Machine-learning estimates, not calculations

Within ML-hybrid DFT (HSE06), a defect pair of substitutional Co and substitutional Te in diamond cubic silicon (Fd-3m, cubic) is found to have a binding energy (positive if they attract) (Co_Si(0) + Te_Si(+1) → Co_Si–Te_Si(+1)) of 1.51 eV.

Within surrogate hybrid DFT (HSE06), a defect pair of a Na-on-Zr substitution and a Sr-on-Zr substitution in m-zirconium dioxide is found to have a binding energy (positive if they attract) (Na_Zr(-1) + Sr_Zr(-2) → Na_Zr–Sr_Zr(-3)) of 0.71 eV.

Within ML-estimated hybrid DFT (HSE06), Be on Hf's site next to W on Hf's site in monoclinic HfO2 (P21/c) is found to have a binding energy (positive if they attract) (Fermi level at the conduction band's bottom) of -0.52 eV.

Within ML-predicted hybrid DFT (HSE06), a defect pair of O in an interstitial position and O in an interstitial position in germanium-I is found to have a binding energy (positive if they attract) (O_i(0) + O_i(0) → O_i–O_i(0)) of 0.6 eV.

Within estimated hybrid DFT (HSE06), Sr on Zn's site next to interstitial vanadium (V, which isn't a vacancy) in wurtzite ZnO (P63mc) is found to have a binding energy (positive if they attract) (Sr_Zn(0) + vanadium_i(+2) → Sr_Zn–vanadium_i(+2)) of 0.16 eV.

Within estimated hybrid DFT (HSE06), a defect pair of a Sr-on-Al substitution and a N self-interstitial in wurtzite aluminum nitride (P6_3mc, hexagonal) is found to have a binding energy (positive if they attract) (Sr_Al(+1) + N_i(+1) → Sr_Al–N_i(+2)) of 1.61 eV.

Within surrogate hybrid DFT (HSE06), a defect pair of a Te-on-O substitution and a Ti-on-La substitution in hexagonal lanthana (P-3m1, trigonal) (remark: shallow levels aren't counted) is found to have a transition level above valence band (+7/+5) of 0.69 eV.

Mo diffusing interstitially in ordered In0.5Ga0.5As (P-4m2, tetragonal) (ordered zinc-blende, charge state +1) was studied in ML-estimated DFT (r2SCAN), where its migration barrier equals 0.64 eV.

Ce on O's site next to Sc on Ce's site in ceria (CeO2) (Fm-3m) was studied in estimated hybrid DFT (HSE06), where its binding energy (positive if they attract) (Ce_O(+3) + Sc_Ce(-1) → Ce_O–Sc_Ce(+2)) equals 1.96 eV.

A defect pair of an Y-on-Zr substitution and a Zn-on-Zr substitution in ordered Hf0.5Zr0.5O2 (Pc, monoclinic) (ordered alloy structure) was studied in surrogate hybrid DFT (HSE06), where its binding energy (positive if they attract) (Y_Zr(-1) + Zn_Zr(+1) → Y_Zr–Zn_Zr(0)) equals 0.81 eV.

Within estimated hybrid DFT (HSE06), a defect pair of an I-on-O substitution and Fe in an interstitial position in rock-salt magnesia is found to have a binding energy (positive if they attract) (I_O(+1) + Fe_i(0) → I_O–Fe_i(+1)) of 0.37 eV.

Br on As's site next to La on Al's site in zinc-blende AlAs (F-43m) was studied in ML-estimated hybrid DFT (HSE06) (remark: shallow levels aren't counted), where its transition level above valence band (+2/0) equals 1.39 eV.

A defect pair of a Zn-on-Y substitution and a Zn-on-Y substitution in bixbyite yttria was studied in ML-hybrid DFT (HSE06) (remark: shallow levels aren't counted), where its transition level above valence band (-2/-4) equals 5.53 eV.

A defect pair of an Al-on-Mo substitution and a Nb-on-Mo substitution in 2H-molybdenum disulphide was studied in surrogate hybrid DFT (HSE06) (remark: shallow levels aren't counted), where its transition level above valence band (-2/-3) equals 0.94 eV.

Te migration by the interstitial mechanism in GeO2 (P42/mnm) (rutile, charge +2) was studied in ML-hybrid DFT (HSE06), where its migration barrier equals 1.18 eV.

A defect pair of a Ge-on-Si substitution and Li in an interstitial position in 4H-silicon carbide was studied in ML-hybrid DFT (HSE06), where its binding energy (positive if they attract) (between neutral defects) equals 0.12 eV.

Ag on Ga's site next to a vacancy of Ga in zinc-blende GaSb (F-43m) was studied in ML-estimated hybrid DFT (HSE06), where its binding energy (positive if they attract) (Fermi level at the valence band's top) equals 0.7 eV.

Within estimated hybrid DFT (HSE06), a defect pair of a Si-on-O substitution and a Ta-on-Sn substitution in tetragonal stannous oxide is found to have a binding energy (positive if they attract) (between neutral defects) of 0.36 eV.

Within estimated hybrid DFT (HSE06), a defect pair of a Se-on-O substitution and Li in an interstitial position in β-gallium(III) oxide (C2/m, monoclinic) (remark: shallow levels aren't counted) is found to have a transition level above valence band (+3/+1) of 1.16 eV.

A defect pair of a Nb-on-Ga substitution and a Ti-on-Ga substitution in alpha-gallium(III) nitride was studied in estimated hybrid DFT (HSE06), where its binding energy (positive if they attract) (Nb_Ga(0) + Ti_Ga(0) → Nb_Ga–Ti_Ga(0)) equals 0.4 eV.

Within surrogate hybrid DFT (HSE06), a defect pair of a P-on-O substitution and an In vacancy in bixbyite indium(III) oxide (Ia-3, cubic) (remark: shallow levels aren't counted) is found to have a transition level above valence band (+2/+1) of 2.31 eV.

Within ML-predicted hybrid DFT (HSE06), Al on Ga's site next to Si on As's site in zinc-blende GaAs (F-43m) is found to have a binding energy (positive if they attract) (between neutral defects) of -0.09 eV.

A defect pair of Cu in an interstitial position and H in an interstitial position in sapphire (aluminum oxide) was studied in estimated hybrid DFT (HSE06) (remark: shallow levels aren't counted), where its transition level above valence band (0/-2) equals 7.71 eV.

O migration by the vacancy mechanism in NiSi2 (Fm-3m) (fluorite-type, on Si's site, paired with a vacancy of Si) was studied in ML-estimated DFT (r2SCAN), where its migration barrier equals 1.62 eV.